Q: What does ML-r²SCAN give for a neutral O vacancy in Ni2MnO3 [P-3m1] (O-rich)?
A: The energy of formation is 4.17 eV.

Task: estimate the ML-r²SCAN result for a neutral Be vacancy in BeO [Pnma] (Be-rich).
Answer: energy of formation 9.32 eV

Task: estimate the ML-r²SCAN+rVV10 result for a neutral O vacancy in Sr8Ti3Si9O32 [C2/m] (O-rich).
Answer: energy of formation 5.16 eV

Q: What does ML-r²SCAN give for a neutral O vacancy in Cs2NaRuO5 [P31] (O-rich)?
A: The energy of formation is 0.72 eV.

Task: estimate the ML-r²SCAN result for neutral V_Nb in Zr4Nb3 [P2_1/m] (under niobium-rich conditions).
Answer: energy of formation 1.87 eV

Q: What does ML-r²SCAN give for a neutral N vacancy in Zr3SiN [Cmcm] (N-rich)?
A: The energy of formation is 4.49 eV.

Task: estimate the ML-r²SCAN+rVV10 result for a neutral Cu vacancy in CuYS2 [I-42d] (Cu-rich).
Answer: energy of formation 0.36 eV

Task: estimate the ML-r²SCAN result for neutral V_Sc in Sc2Zr2O7 [C2/m] (under scandium-rich conditions).
Answer: energy of formation 14.31 eV

Q: What does ML-r²SCAN+rVV10 give for neutral V_S in BiAgS2 [P-42_1m] (under sulfur-rich conditions)?
A: The energy of formation is 1.63 eV.

Q: What does ML-r²SCAN give for neutral Vac_V in V4N3 [I4/mmm] (under vanadium-rich conditions)?
A: The energy of formation is 1.73 eV.

Q: What does ML-r²SCAN give for neutral V_Zn in Sc5Zn4 [P6_3/mcm] (under zinc-rich conditions)?
A: The energy of formation is 1.56 eV.

Q: What does ML-r²SCAN give for a neutral Si vacancy in Ti7Si [Im-3m] (Si-rich)?
A: The energy of formation is 3.56 eV.

Q: What does ML-r²SCAN give for a neutral Ta vacancy in AcTa2Co [P63/mmc] (Ta-rich)?
A: The energy of formation is 2.30 eV.

Q: What does ML-r²SCAN give for neutral V_N in Y3TaN4 [C2/m] (under nitrogen-rich conditions)?
A: The energy of formation is 3.86 eV.

Task: estimate the ML-r²SCAN result for neutral V_C in ScTi3C4 [C2/m] (under carbon-rich conditions).
Answer: energy of formation 0.01 eV

Task: estimate the ML-r²SCAN result for neutral V_Ni in NiZr2O5 [Pnma] (under nickel-rich conditions).
Answer: energy of formation 3.47 eV